Neural-network predictions for possibly hypothetical materials:

compound & symmetry & system & functional & remark & result \\
\hline
orthorhombic Mg$_{3}$CrN$_{4}$ & Pmn2$_{1}$, No. 31 & - & ML-r2SCAN meta-GGA & - & estimated electronic band gap 2.2 eV \\
rhombohedral Cu$_{2}$MgRh$_{4}$S$_{8}$ & R$\bar{3}$m, No. 166 & Rh on the Mg site, optimal growth conditions for forming the defect & ML-r2SCAN with HSE06 band edges & further charges may be stable & defect formation energy E^f for a mid-gap Fermi level 0.4 eV \\
N10H4O4Ta & P-1 & (101) surface, from the bulk band edges & ML-r2SCAN+rVV10 & - & valence band maximum below the vacuum level 7.0 eV \\
hexagonal Ti$_{2}$AlN (0001)/cubic niobium iron antimonide (110) interface & - & - & ML-r2SCAN+rVV10 with HSE06 band edges & this method failed a lab check & Φ$_{Bn}$ 0.4 eV \\